The numbers that follow are not calculations or measurements: all are machine-learned estimates of what the specified method would give. Some random noise has been added.

The incremental interstitial binding energy obtained with surrogate HSE06 for an extra O atom between lattice sites bound to a vacancy whose nearest neighbours include one Sn in Ge (Fd-3m) (remark: all defects neutral) is 1.53 eV.
Turning to a vacancy whose nearest neighbours include one Zn and three Ga in silicon, the surrogate HSE06 vacancy-dopant cluster binding energy (amount by which the neutral cluster lies below all its isolated neutral parts) amounts to 5.60 eV.
Result for one Ti atom in place of a host La atom with a single Mn interstitial as its nearest neighbour in rhombohedral LaAlO3, surrogate HSE06 level, pair dissociation energy (energy needed to split the neutral pair into isolated neutral defects): about 3.7 eV.
Using surrogate HSE06, we find that the neutral complex binding energy for one N atom in place of a host O atom directly beside an interstitial Ti atom in rhombohedral LaAlO3 is about 4.10 eV.
The value we adopt for the surrogate HSE06 binding energy of SiC (F-43m) with B at an interstitial site sitting right next to Cr substituting for Si (remark: all defects neutral) is 2.8 eV.
In this work, the interfacial work of separation for Ru(0001)/RuO2(101) (rutile structure) with Si impurities at 9.3e14 cm⁻² between film and substrate (remark: not checked against measurements) at the surrogate r2SCAN level is 2.94 J/m2.
This section concerns Be(0001) on Mo-ended MoB2(0001) (rhombohedral MoB2 structure) with 1.1e15 atoms/cm² of N between them (remark: not checked against measurements), whose relaxed adhesion energy (work per area to split the interface, minimized over which surface keeps the impurity) in surrogate r2SCAN is 2.8 J/m².
For the relaxed separation energy per unit area of Au(111) bonded to zircon-type YVO4(100) with a sheet density of 9.0e14 C atoms per cm² in between (remark: not checked against measurements), surrogate r2SCAN yields about 0.00 J/m2.
For S on a host lattice site at the interface that Si(001) forms with TaGe2 (remark: an idealized interface), the segregation energy per dopant atom at the surrogate r2SCAN level of theory is about -1.94 eV.
The segregation energy (energy change on moving the dopant from inside the semiconductor to its most stable interface site) that surrogate r2SCAN assigns to interstitial Li at an interface site in the PtGe2 (CaCl2 type)/Ge(001) stack (remark: an idealized interface) is -0.96 eV.
The surrogate r2SCAN prediction for the segregation energy (dopant energy at the best interface site minus that inside the semiconductor) of Nb at an interstitial site where Ru2P meets Ge(111) (remark: an idealized interface) is -4.2 eV.
Surrogate r2SCAN+rVV10 | Fe(110) deposited over Mn at 9.6 atoms per nm² on Zr-ended ZrB2(0001) (aluminium diboride structure) (remark: this method has passed no lab check, and failed one on pairs that react) | work of separation | about 4.8 J/m2
When Se on the Si sublattice at an interface site in the Ti/SiGe(001) stack (remark: an idealized interface) is treated with surrogate r2SCAN, the interfacial dopant segregation energy is -3.1 eV.
Surrogate r2SCAN+rVV10 separation energy per unit area (after relaxation, impurity kept on the side that minimizes the energy) for Pt(001) on rutile-type RuO2(110) with O at 1/3 monolayer coverage trapped beneath the film (remark: this method has passed no lab check, and failed one on pairs that react): 2.2 J/m2.
Our surrogate r2SCAN estimate of the work of separation for the Co(0001)/LiF(001) (rock salt structure) interface with an amount of Si equivalent to 0.42 ML (remark: not checked against measurements) is 0.3 J/m2.
According to surrogate HSE06, the pair binding energy (energy of the isolated neutral defects minus that of the neutral pair) for substitutional Bi on the Zn site with the Br-on-O substitution as its nearest neighbour in ZnO (P63mc) equals about -0.30 eV.
The segregation energy (dopant energy at the best interface site minus that inside the semiconductor) that surrogate r2SCAN assigns to a single B interstitial at the interface that SiGe(001) forms with amorphous SiO1.22N0.52 (remark: an idealized interface; a learned potential made the glass) is about -4.8 eV.
If you need the neutral-state binding energy for W substituting for Al next to a vacancy on the Al sublattice in Al2O3 (R-3c), surrogate HSE06 gives 5.4 eV.
